A fitted model's guesses for known or invented materials (not calculations)

ML-DFT-r2SCAN run on K2YEr3Bi2S10 in #2 finished: clamped-ion dielectric permittivity ε(∞) = 5.82
ML-DFT-r2SCAN run on Rb2LiNbTe4 in #70 finished: ε_∞ (r2SCAN) = 5.14
ML-DFT-r2SCAN run on Ca3Sc2Si3O12 in #230 finished: clamped-ion dielectric permittivity ε(∞) = 3.29
ML-r2SCAN and r2SCAN+rVV10 run on BaCdSbF in #129 finished: clamped-ion dielectric permittivity ε(∞) = 8.1
ML-DFT-HSE06 run on Na2CoH5 in #129 finished: clamped-ion dielectric permittivity ε(∞) = 3.10
ML-DFT-r2SCAN run on Li2TiN2 in P-3m1 finished: ε_∞ (r2SCAN) = 9.1
ML-DFT-r2SCAN run on Bi4I2ClO4F in #143 finished: ε_∞ (r2SCAN) = 5.85
ML-DFT-HSE06 run on SPdTeO6 in #163 finished: clamped-ion dielectric permittivity ε(∞) = 4.96
ML-DFT-r2SCAN run on FrAl(SO4)2 in #147 finished: clamped-ion dielectric permittivity ε(∞) = 2.42
ML-DFT-HSE06 run on MnP4 in #14 finished: clamped-ion dielectric permittivity ε(∞) = 13.9
ML-DFT-r2SCAN run on SrSO4 in #14 finished: clamped-ion dielectric permittivity ε(∞) = 2.63
ML-r2SCAN+U+rVV10 and HSE06 run on synchysite CaCe(CO3)2F finished: clamped-ion dielectric permittivity ε(∞) = 2.77
ML-r2SCAN and r2SCAN+rVV10 run on BeS in #44 finished: clamped-ion dielectric permittivity ε(∞) = 4.89
ML-r2SCANh run on LiGaTe2 in #140 finished: clamped-ion dielectric permittivity ε(∞) = 7.59
ML-DFT-r2SCAN run on Pr4MnCoSe6O6 in #31 finished: ε_∞ (r2SCAN) = 9.6
ML-r2SCAN and r2SCAN+rVV10 run on InTiTaO6 in #149 finished: clamped-ion dielectric permittivity ε(∞) = 5.02
ML-DFT-r2SCAN run on PbTi(PO4)2 in #15 finished: ε_∞ (r2SCAN) = 3.84
ML-DFT-r2SCAN run on ordered Hg0.5Cd0.5O in #166 finished: clamped-ion dielectric permittivity ε(∞) = 5.06
ML-DFT-HSE06 run on H36C32SO3 in I-4 finished: clamped-ion dielectric permittivity ε(∞) = 2.59
ML-DFT-HSE06 run on BaSrAl4O8 in #162 finished: clamped-ion dielectric permittivity ε(∞) = 2.82
ML-DFT-r2SCAN run on CuZnGa2Si3BAs8 in #7 finished: ε_∞ (r2SCAN) = 12.3
ML-DFT-r2SCAN run on Sc4Ti2Sn5O16 in #2 finished: clamped-ion dielectric permittivity ε(∞) = 5.29
ML-DFT-HSE06 run on FeCr2S4 in #12 finished: clamped-ion dielectric permittivity ε(∞) = 8.9
ML-DFT-HSE06 run on K3Ge(OH)S3·H2O in #2 finished: clamped-ion dielectric permittivity ε(∞) = 3.04
ML-r2SCAN and r2SCAN+rVV10 run on BaCaZnS3 in #63 finished: clamped-ion dielectric permittivity ε(∞) = 4.85
ML-DFT-r2SCAN run on LaSBr in #59 finished: ε_∞ (r2SCAN) = 4.16
ML-DFT-r2SCAN run on C6H3KN8O9 in P-1 finished: ε_∞ (r2SCAN) = 2.85
ML-DFT-r2SCAN run on SrNb2O4 in #59 finished: ε_∞ (r2SCAN) = 7.84
ML-DFT-r2SCAN run on Zn3SmB6AsO12 in #62 finished: clamped-ion dielectric permittivity ε(∞) = 3.64
ML-DFT-r2SCAN run on KNa5AlAs3 in #146 finished: ε_∞ (r2SCAN) = 6.22
ML-DFT-r2SCAN run on NaCrSnSe4 in Pm finished: ε_∞ (r2SCAN) = 7.98
ML-DFT-r2SCAN run on Sr4AuAsS2 in I4/mmm finished: ε_∞ (r2SCAN) = 7.08